ML-HSEsol gives Ba2I2NiO2 (C2/m, No. 12) (remark: without LO-TO splitting) a highest Γ-point phonon frequency of 589 cm-1.
ML-r2SCAN+D4 gives CaO4Se (C2/c, No. 15) (remark: without LO-TO splitting) a highest Γ-point phonon frequency of 945 cm-1.
ML-r2SCAN gives AuCuOV (P4/nmm, No. 129) (remark: without LO-TO splitting) a highest Γ-point phonon frequency of 524 cm-1.
ML-r2SCAN predicts that Ba3F24Hf4Mg (P-6m2, No. 187) (remark: without LO-TO splitting) has a highest Γ-point phonon frequency of 602 cm-1.
ML-r2SCAN+U predicts that Ga2Ni2O5 (C2, No. 5) (remark: without LO-TO splitting) has a highest Γ-point phonon frequency of 689 cm-1.
ML-r2SCAN gives GaVO4 (P-1) (remark: without LO-TO splitting) a highest Γ-point phonon frequency of 992 cm-1.
ML-r2SCAN+rVV10 predicts that NSbSr3 (Pnma, No. 62) (remark: without LO-TO splitting) has a highest Γ-point phonon frequency of 403 cm-1.
ML-HSEsol gives Ba3SrCa2Mo2O12 (P-4m2) (remark: without LO-TO splitting) a highest Γ-point phonon frequency of 833 cm-1.
ML-r2SCAN+rVV10 gives KAg4Co3O (I4/mcm) (remark: without LO-TO splitting) a highest Γ-point phonon frequency of 539 cm-1.
ML-r2SCAN+rVV10 gives InS3Y (Cmc21, No. 36) (remark: without LO-TO splitting) a highest Γ-point phonon frequency of 350 cm-1.
ML-r2SCAN gives PrRe2B2 (Fddd) (remark: without LO-TO splitting) a highest Γ-point phonon frequency of 744 cm-1.
ML-r2SCAN+U gives CoCuNiAgF8 (P1) (remark: without LO-TO splitting) a highest Γ-point phonon frequency of 533 cm-1.